Estimates, from a fitted model

For each compound: ML-estimated energy of formation [eV per atom]; ML-estimated average volume per atom [Å³ per atom]; ML-estimated Debye temperature [K]; ML-estimated incompressibility [GPa]
Mn₁₂Sb₁₇: -0.20, 22.5, 231, 37
Pt₃CuTi₃Eu: -0.76, 17.43, 236, 140
FLuO: -4.2, 12.65, 380, 150
CdTa: 0.13, 18.91, 267, 130
YCu₃.₃₄Ga₈.₆₆ (space group I4/mmm): -0.26, 16.05, 345, 90
In₂MgTe₄: -0.59, 34.4, 167, 26
NaH₂SCl₅: -0.76, 21.2, 196, 11
F₁₂La₃Rh: -3.8, 14.22, 321, 74
CoClO: -1.0, 15.69, 292, 38
I2S7: 0.03, 29.5, 148, 10
P2S4O13: -1.6, 15.26, 245, 12
CsBBr₄: -1.2, 35.1, 104, 8
Mn₂Sm: -0.07, 18.82, 251, 67
OsI4 (space group I41/amd): -0.05, 35.9, 109, 15
Sb₄S₅Br₂: -0.40, 25.9, 180, 23
LuK₂NaCl₆: -2.4, 28.0, 212, 21